- AsCaCuS (Pmn2₁, No. 31): ML-r2SCAN+rVV10 shear elastic modulus 35.6 GPa